* GaSb/Zn0.0625Mg0.9375Se0.5Te0.5 interface, (110) orientation, at the in-plane lattice constant of InP: ML-HSE06+SOC (remark: this method failed a lab check) ΔEv (GaSb relative to Zn0.0625Mg0.9375Se0.5Te0.5) 1.8 eV
* Al0.3125Ga0.6875As0.5625P0.4375/Si0.375Ge0.625 on Ge(110): ML-HSE06+SOC (remark: this method failed a lab check) ΔEv (Al0.3125Ga0.6875As0.5625P0.4375 relative to Si0.375Ge0.625) -0.7 eV
* F4 Zr1 (P2/c): ML-r2SCAN and r2SCAN+rVV10 high-frequency dielectric constant 2.8
* Ru(0001) contact to HfS2 monolayer: ML-r2SCAN+rVV10 with HSE06 band edges (remark: this method failed a lab check) ΦBn 0.4 eV
* Ga1 Nd1 O7 Ti2 (P21/c): ML-r2SCAN conduction-band effective mass 4 m0
* solid solution of fluorine in rhodium at a temperature of 900 K: ML-r2SCAN grain boundary segregation free energy -1.3 eV
* Hf4 In1 N7 Sr1(11-20) surface (P63mc): ML-r2SCAN ionisation energy 4.5 eV
* Se0.64W0.28As0.08 glass: ML-r2SCAN with HSE06's shift (remark: a learned potential made the glass; this method failed a lab check) predicted Tauc gap 1.8 eV
* Al5 N9 Sb6 (P-1), neutral missing Al atom, Al-rich: ML-r2SCAN ΔEf 5.7 eV
* Au1 Hf1 Ir3 Ni1 (C2): ML-r2SCAN rigidity modulus 108 GPa
* Zr0.79N0.21 glass: ML-r2SCAN (remark: a learned potential made the glass) energy of formation from the elements -0.6 eV/atom
* In0.8125Ga0.1875As/Al0.25Ga0.75As0.3125Sb0.6875 on GaSb(001): ML-HSE06+SOC (remark: this method failed a lab check) ΔEc (Al0.25Ga0.75As0.3125Sb0.6875 relative to In0.8125Ga0.1875As) 0.8 eV